These calculated values have been blurred a little, so none is exact

| formula | system | method | remark | result |
|---|---|---|---|---|
| θ-Al2O3 | 1NN complex of the Al monovacancy with a vacancy left by a missing O atom | approximate HSE06 | - | binding energy of the neutral pair 7.63 eV |
| baddeleyite-type HfO2 | Mg occupying one Hf site and Si on the Hf sublattice on neighbouring sites | approximate HSE06 | the host may rearrange around Mg_Hf–Si_Hf(0) | binding energy of the 0 complex 1.49 eV |
| 4H-SiC | Ga_Si-O_i complex | approximate HSE06 | - | energy released by the reaction Ga_Si(-1) + O_i(0) → Ga_Si–O_i(-1) -0.79 eV |
| monoclinic Ga2O3 | Ti atom occupying a Ga site paired with interstitial O | approximate HSE06 | - | binding energy evaluated at the conduction band's bottom 1 eV |
| Hf0.5Zr0.5O2 in hafnia's polar orthorhombic form, with Hf and Zr in alternate (001) planes | Ga on Hf's site next to Ta on Hf's site | approximate HSE06 | - | binding energy when E_F lies at mid-gap 0.42 eV |